the Mn-Ni-Au compound MnNiAu features an ML-estimated elastic constant C12 of 180 GPa.